ML-r²SCAN+rVV10 with HSE06 band edges predicts that a film of lanthanum oxysulfide (01-11) on antimony selenide (100) has a valence band step from the substrate to the film of -0.72 eV. ML-r²SCAN+rVV10 with HSE06 band edges predicts that a film of lanthanum gallate (001) on AlGaN2(010) [wurtzite (10-10)], coincidence cell 2 has a valence band step from the substrate to the film of -1.45 eV. ML-r2SCAN gives the (0001) surface of SbAu3S6 (space group P-31c) a valence band maximum below the vacuum level of 5.81 eV. ML-HSE06 + SOC predicts that the indium arsenide–CdS0.0625Se0.9375 heterointerface grown on In0.012Al0.988As(110) (remark: this method failed a lab check) has a conduction band step from the first layer to the second layer of 0.03 eV. ML-r²SCAN on a learned potential's paths gives N diffusing interstitially in monoclinic In1 N2 Ta2 (space group P2_1/c, no. 14) (path: the easiest) a migration barrier of 1.26 eV. ML-r²SCAN+rVV10 with HSE06 band edges gives 1L-MoSe2 supported on iron(110) (remark: this method failed a lab check) an n-type Schottky barrier height of 0.79 eV. ML-r2SCAN gives tetragonal Sc1 Ti1 W2 (space group P4/nmm, no. 129) a plasma energy of 3.77 eV. ML-r²SCAN+U gives a (001) slab of triclinic Ca3 Fe4 O24 P6 (space group P-1, no. 2) (from the bulk band edges) a valence band maximum below the vacuum level of 7.70 eV. ML-r²SCAN+rVV10 predicts that amorphous B58W29H13 at 2.915 g/cm³ (remark: a learned potential made the glass) has an E of 467 GPa. ML-r2SCAN predicts that triclinic Ni1 Se5 Zn4 (space group P1, no. 1) has an ε∞ of 7.74. ML-r²SCAN with hybrid band edges predicts that the a-Ga2Ge2O7/germanium insulator-semiconductor interface (remark: a learned potential made the glass; this method failed a lab check) has an electron injection barrier of 0.74 eV. ML-r²SCAN+rVV10 with HSE06 band edges predicts that magnesium titanate (10−14) (ilmenite type) with a rhenium(0001) overlayer has an n-type Schottky barrier height of 1.12 eV.